Estimates from a network trained on simulations (not simulated directly)

formula; symmetry; theory; remark; predicted bandgap [eV]
CsVTe3; C2221; ML-HSE06; -; 0.27
CoMnO2; P-4m2; ML-HSE06; -; 1.87
CoGa10Sc2Y3; I4/mmm; ML-HSE06; -; 0.00
Sn2IBrF2; P-1; ML-HSE06; -; 3.21
K2CuAsSe4; Fddd; ML-GW (G0W0 from r2SCAN); -; 1.51
AgMgGd2Li6Sb5; Cmc21; ML-evGW0; -; 0.85
NiZn2MnPo4; P3; ML-HSE06; -; 0.06
OsNbSb; F-43m; ML-HSE06; -; 0.95
Al2CuNaTe4; P21/m; ML-HSE06; -; 1.64
Si14H13ClO4; P-1; ML-HSE06; -; 3.25
ordered BaBr1.5Cl0.5; P-4m2; ML-HSE06; -; 5.71
Cs6AsP2Br3O9; C2/c; ML-GW (G0W0 from r2SCAN); -; 6.77
ZnMg6Ca2; C2/m; ML-HSE06; -; 0.00
GeRuO4; I41/amd; ML-HSE06; -; 1.98
BiCu3; Pm-3m; ML-HSE06; -; 0.00
KInH; R-3m; ML-HSE06; -; 0.38
TaAuCa2O6; P21/c; ML-HSE06; -; 3.13
K2PdS2O8; P-1; ML-HSE06; -; 3.83
TaPd9Ga2; P4/mmm; ML-HSE06; -; 0.00
Be2CaSbP3; P21/c; ML-HSE06; -; 0.84
GaCoNd3Te7; P63; ML-HSE06; 4f levels left out; 1.17
C14H40Si6; P-1; ML-HSE06; -; 6.00
GdAgSiO4; I-4; ML-HSE06; -; 3.77
SnCuLiTe2; Pnma; ML-HSE06; -; 1.18
K8BaCaW4ReO24As; R3; ML-GW (G0W0 from r2SCAN); -; 5.75
Sn2Mg2SrBa; P-3m1; ML-HSE06; -; 0.00
ZnCaO2; P-4m2; ML-GW (G0W0 from r2SCAN); -; 3.92
MnPbTiO6; P42nm; ML-HSE06; -; 2.16
Ta3CuCs4F22; P-1; ML-HSE06; -; 3.92
C15H10LuF2NO; P-1; ML-HSE06; -; 3.32
Ga2LiCsSi4O12; C2; ML-HSE06; -; 6.27
Tb2Cs2BHO6; C2; ML-HSE06; 4f levels left out; 5.25